However they are worded, all statements below give machine-learned estimates of the named method's results, not calculations or measurements. Some random noise has been added.

In estimated DFT-HSE06, the complex binding energy (neutral defects, positive = bound) associated with a substitutional zirconium atom adjacent to a substitutional titanium atom in Si-I is 2.4 eV.
In the estimated DFT-r2SCAN description of an extra Na atom between lattice sites at the SiGe3 (001) face beneath a layer of amorphous SiO2 (remark: an idealized interface; a learned potential made the glass), the segregation energy (best interface site versus semiconductor bulk, negative values favour pile-up) is -3.32 eV.
Question: For Pb (001) deposited over 11.7 atoms/nm² of B on TaSi2 (10-11) (remark: not checked against measurements), what is the relaxed work of separation (impurity left on the energetically preferred surface) in estimated DFT-r2SCAN? Answer: about 0.6 J/m².
For an interstitial Ag atom paired with an interstitial Ti atom in beta-Ga2O3 (C2/m), the estimated DFT-HSE06 pair binding energy for neutral defects (positive means attraction) is -0.8 eV.
For the CoSi/Si (110) interface with Ga on the Si sublattice (remark: an idealized interface), we find the estimated DFT-r2SCAN best-site segregation energy (interface minus semiconductor interior) to be -1.1 eV.
For a system consisting of Re (0001) deposited over 9.9e14 P atoms per square centimetre on MoO2 (010) (remark: not checked against measurements), the estimated DFT-r2SCAN relaxed separation energy per unit area is 0.1 J/m².
Applied to C_Ge-Na_Ge in germanium, estimated DFT-HSE06 gives the association energy (> 0 is attractive) for neutral defects as 1.4 eV.
The estimated DFT-HSE06 association energy (neutral defects, energy released on pairing) for Ru on Ge's site next to interstitial vanadium in alpha-quartz GeO2 (P3121) is about 5.39 eV.
For the E_bind (energy released on pairing) for neutral defects for a defect pair of Au at an interstitial site and a substitutional Te atom (Au_i–Te_Ge) in diamond-cubic germanium (No. 227), the estimated DFT-HSE06 value is about 0.8 eV.
What does estimated DFT-r2SCAN give for the segregation energy (minimum dopant energy over interface sites minus its energy within the semiconductor) of S at an interstitial site at the interface of Ge (110) with an overlayer of HfGe (remark: an idealized interface)? about -1.7 eV.
For interstitial Co next to interstitial Ti in tetragonal SrTiO3 (I4/mcm), estimated DFT-HSE06 gives the binding energy (positive if they attract) (between neutral defects) as 0.5 eV.
The short answer is that the estimated DFT-r2SCAN segregation energy (energy change on moving the dopant from inside the semiconductor to its most stable interface site) for a single Ta interstitial at the buried interface of Li-covered Si (111) (remark: an idealized interface) is -0.4 eV.
Within the estimated DFT-HSE06 approximation, the attachment energy (one extra neutral interstitial joining a neutral cluster, positive if bound) for an extra Zr atom between lattice sites attached to a cluster of four Mg substituted next to a vacancy in diamond-cubic Ge (Fd-3m) takes the value 1.19 eV.
In this work, the segregation energy (energy change on moving the dopant from inside the semiconductor to its most stable interface site) for an interface between Y5Ge3 and Ge (111) containing one Mo atom in an interstitial position (remark: an idealized interface) at the estimated DFT-r2SCAN level is -3.2 eV.
If you need the binding energy E_b for neutral pair from neutral constituents (positive means attraction) for the Ta–W complex (Ta(i)–W(i)) in BN (boron nitride) (F-43m), estimated DFT-HSE06 gives about 4.0 eV.
The estimated DFT-HSE06 prediction for the pairing energy (neutral pair from neutral constituents, positive if bound) of the W–W complex (W(i)–W(i)) in α-quartz GeO2 is 0.9 eV.
